## V2CoIrGe2 (space group Pm)
ML-DFT (r2SCAN) results
hydrostatic piezoelectric strain coefficient (magnitude): 0.32 pC/N